| Crystal | Symmetry | Method | Result |
|---|---|---|---|
| La2Pt3Zn | Cm | ML-r²SCAN | modulus of elasticity 69 GPa |
| MgLiPO4 | Cmcm | ML-r²SCAN | glass limit of κ_lat 2.21 W/m·K |
| CrZn3N4 | I-42m | ML-r²SCAN | integrated IR intensity (strongest peak) 4632 km/mol |
| InN (11-20)/SrCaSi (001) heterointerface | - | ML-r²SCAN+rVV10 with HSE06 band edges | conduction-band offset (InN minus SrCaSi) -1.45 eV |